# Approximate values from a learned model for real and hypothetical materials (not calculations)

- SrCuIrC2 (I-4m2): ML-r2SCAN meta-GGA universal anisotropy 5.6
- FeAl7Ba2 (No. 115): ML-r2SCAN meta-GGA universal anisotropy 0.192